# Machine-learning estimates for real and hypothetical materials

ML-r²SCAN gives PtMn<sub>3</sub> [#187] an absorptive part ε<sub>2</sub> of the complex permittivity for 633 nm light of 18.3. ML-r²SCAN gives Mg3Rh2Ag2 [P4/mcc] an absorptive part ε<sub>2</sub> of the complex permittivity for 633 nm light of 14.1. ML-r²SCAN gives LaPdAl4 [Cmcm] an absorptive part ε<sub>2</sub> of the complex permittivity for 633 nm light of 24.7. ML-r²SCAN predicts that SrRh<sub>2</sub>Sn<sub>2</sub> [#139] has an absorptive part ε<sub>2</sub> of the complex permittivity for 633 nm light of 14.8. ML-r²SCAN gives FeRu4Rh4 [I4/mmm] an absorptive part ε<sub>2</sub> of the complex permittivity for 633 nm light of 43.3. ML-r²SCAN gives Tm<sub>3</sub>Ru<sub>2</sub>Ga<sub>3</sub> [#63] an absorptive part ε<sub>2</sub> of the complex permittivity for 633 nm light of 18.6. ML-r²SCAN predicts that Sc<sub>6</sub>AuZn<sub>5</sub> [#65] has an absorptive part ε<sub>2</sub> of the complex permittivity for 633 nm light of 15.9. ML-r²SCAN gives Zr<sub>3</sub>In<sub>3</sub>Al<sub>2</sub> [#63] an absorptive part ε<sub>2</sub> of the complex permittivity for 633 nm light of 20.8. ML-r2SCAN+rVV10 gives Y5Te4S [I4/mmm] an absorptive part ε<sub>2</sub> of the complex permittivity for 633 nm light of 6.8. ML-r²SCAN gives K<sub>2</sub>Cu<sub>6</sub>P<sub>3</sub> [#189] an absorptive part ε<sub>2</sub> of the complex permittivity for 633 nm light of 8.5. ML-r2SCAN+rVV10 predicts that La<sub>3</sub>Cu<sub>2</sub>As<sub>4</sub> [#12] has an absorptive part ε<sub>2</sub> of the complex permittivity for 633 nm light of 14.7. ML-r²SCAN predicts that PtIrSn<sub>2</sub> [#15] has an absorptive part ε<sub>2</sub> of the complex permittivity for 633 nm light of 15.4. ML-r²SCAN predicts that MgOs3B4 [Cmcm] has an absorptive part ε<sub>2</sub> of the complex permittivity for 633 nm light of 10.8. ML-r²SCAN gives MgFeAl<sub>4</sub> [#51] an absorptive part ε<sub>2</sub> of the complex permittivity for 633 nm light of 34.1. ML-r2SCAN+rVV10 predicts that MgNb<sub>6</sub>AgP<sub>8</sub>Pd<sub>2</sub> [#123] has an absorptive part ε<sub>2</sub> of the complex permittivity for 633 nm light of 19.3. ML-r²SCAN predicts that CuGa<sub>3</sub> [#63] has an absorptive part ε<sub>2</sub> of the complex permittivity for 633 nm light of 37.8. ML-r²SCAN predicts that Ga2Fe5PS5 [R-3m] has an absorptive part ε<sub>2</sub> of the complex permittivity for 633 nm light of 13.7. ML-r²SCAN predicts that Na<sub>3</sub>NdBi [#129] has an absorptive part ε<sub>2</sub> of the complex permittivity for 633 nm light of 9.2. ML-r²SCAN gives Mg28NbMoPd2 [P-6m2] an absorptive part ε<sub>2</sub> of the complex permittivity for 633 nm light of 20.4. ML-r²SCAN predicts that LaAuSn [#156] has an absorptive part ε<sub>2</sub> of the complex permittivity for 633 nm light of 17.5. ML-r²SCAN gives IrPd2RhAu4 [P4/mbm] an absorptive part ε<sub>2</sub> of the complex permittivity for 633 nm light of 20.3. ML-r²SCAN gives Al<sub>2</sub>ZnRh [#140] an absorptive part ε<sub>2</sub> of the complex permittivity for 633 nm light of 17.5. ML-r²SCAN gives Zr<sub>2</sub>CoNi<sub>3</sub>Si<sub>4</sub> [#115] an absorptive part ε<sub>2</sub> of the complex permittivity for 633 nm light of 19.4. ML-r²SCAN predicts that HfGa12 [Im-3] has an absorptive part ε<sub>2</sub> of the complex permittivity for 633 nm light of 37.6. ML-r²SCAN predicts that Ca<sub>7</sub>Ge<sub>3</sub>N<sub>2</sub> [#12] has an absorptive part ε<sub>2</sub> of the complex permittivity for 633 nm light of 8.9. ML-r²SCAN predicts that Hf<sub>8</sub>Ta<sub>3</sub>Ti<sub>3</sub>Mn<sub>3</sub> [#189] has an absorptive part ε<sub>2</sub> of the complex permittivity for 633 nm light of 22.4. ML-r²SCAN predicts that ScHfPt<sub>4</sub>Si<sub>2</sub> [#38] has an absorptive part ε<sub>2</sub> of the complex permittivity for 633 nm light of 18.2. ML-r²SCAN predicts that Sc<sub>3</sub>Nb<sub>2</sub>AlN<sub>4</sub> [#10] has an absorptive part ε<sub>2</sub> of the complex permittivity for 633 nm light of 15.6. ML-r2SCAN+rVV10 predicts that Hf<sub>4</sub>AsS<sub>5</sub> [#12] has an absorptive part ε<sub>2</sub> of the complex permittivity for 633 nm light of 10.1. ML-r²SCAN gives Sc2AgGa [Fm-3m] an absorptive part ε<sub>2</sub> of the complex permittivity for 633 nm light of 15.0. ML-r²SCAN predicts that La<sub>8</sub>CoGa<sub>2</sub> [#12] has an absorptive part ε<sub>2</sub> of the complex permittivity for 633 nm light of 26.9. ML-r²SCAN predicts that BaSr<sub>5</sub>Au<sub>6</sub> [#65] has an absorptive part ε<sub>2</sub> of the complex permittivity for 633 nm light of 4.8.